Cs3Bi3Te6As4 in P2_12_12_1, arsenic on the tellurium site | ML-r²SCAN+rVV10 with HSE06 band edges (remark: further charges may be stable) | transition level above valence band (+1/0): 0.26 eV
IrF3(10-14) (R-3c) deposited on Si3N4(10-10) (P31c) | ML-r²SCAN+rVV10 (remark: this method failed a lab check) | work of separation: 3.47 J/m²
crystalline Ta3HfN4 deposited on amorphous Al2O3 | ML-DFT-r2SCAN (remark: a learned potential made the glass) | unrelaxed work of separation: 1.04 J/m²
FeTi6SbO16 in C2/m | ML-DFT-HSE06 | estimated band gap: 3.20 eV